MoN (space group P63/mmc), (0001) surface; ML-r2SCAN; surface formation energy: 2.42 J/m^2
Li2InGaSe4 (space group I-42m), (211) surface; ML-r2SCAN; surface formation energy: 0.53 J/m^2
RbNa3Tl (space group Cmmm), (010) surface; ML-r2SCAN+rVV10; surface formation energy: 0.22 J/m^2
Nb2GaC (space group P63/mmc), (10-10) surface; ML-r2SCAN+rVV10; surface formation energy: 2.31 J/m^2
CdNi2F6 (space group P-62m), (11-21) surface; ML-r2SCAN+U+rVV10; surface formation energy: 0.89 J/m^2
trigonal ThMo2O8 (thorium molybdenum oxide) (space group P-3m1, No. 164), (01-12) surface plane; ML-r2SCAN; surface formation energy: 0.35 J/m^2
Ti5Sc2Ru8Sn2Si3 (space group I4/mmm), (001) surface; ML-r2SCAN+rVV10; surface formation energy: 1.22 J/m^2
triclinic PdCr3S6 (palladium chromium sulfide) (space group P-1, No. 2), (01-2) surface plane; ML-r2SCAN; surface formation energy: 0.54 J/m^2
RaSn2P2 (space group R-3m), (0001) surface; ML-r2SCAN+rVV10; surface formation energy: 0.33 J/m^2
rhombohedral Y2Te (yttrium telluride) (space group R-3m, No. 166), (0001) surface plane; ML-r2SCAN; surface formation energy: 0.83 J/m^2
orthorhombic Sc5Hf5Si6 (scandium hafnium silicide) (space group Amm2, No. 38), (100) surface plane; ML-r2SCAN+rVV10; surface formation energy: 1.90 J/m^2
orthorhombic SrCaCuAs2 (strontium calcium copper arsenide) (space group Cmc21, No. 36), (130) surface plane; ML-r2SCAN; surface formation energy: 0.67 J/m^2
PtP2 (space group Pa-3), (100) surface; ML-r2SCAN; surface formation energy: 1.68 J/m^2
monoclinic Rb5GdMo4O16 (rubidium gadolinium molybdenum oxide) (space group P2/m, No. 10), (10-1) surface plane; ML-r2SCAN+U; surface formation energy: 0.29 J/m^2
Mg3Ir2O7 (space group P2/c), (100) surface; ML-r2SCAN+rVV10; surface formation energy: 1.20 J/m^2
rhombohedral MgV2(AsTe4)3(01-12) slab (space group R-3c, No. 167); ML-r2SCAN; surface formation energy: 0.17 J/m^2
LaCo6Ge4 (space group P-6m2), (10-10) surface; ML-r2SCAN; surface formation energy: 1.52 J/m^2
orthorhombic SrSiO3(100) slab (space group Pnma, No. 62); ML-r2SCAN; surface formation energy: 0.85 J/m^2
cubic Mg6MnS8 (magnesium manganese sulfide) (space group Fm-3m, No. 225), (210) surface plane; ML-r2SCAN; surface formation energy: 0.74 J/m^2
Ru6FeTe2 (space group P-62m), (10-10) surface; ML-r2SCAN; surface formation energy: 0.92 J/m^2
trigonal Lu6Mg13Ge2I27Br15(10-10) slab (space group P-3, No. 147); ML-r2SCAN+U+rVV10; surface formation energy: 0.23 J/m^2
tetragonal Zr2V3Si3 (zirconium vanadium silicide) (space group I4cm, No. 108), (102) surface plane; ML-r2SCAN; surface formation energy: 2.31 J/m^2
CeAuGe (space group P63/mmc), (10-11) surface; ML-r2SCAN+rVV10; surface formation energy: 1.33 J/m^2
tetragonal NiScO4 (nickel scandium oxide) (space group I41/a, No. 88), (213) surface plane; ML-r2SCAN; surface formation energy: 1.03 J/m^2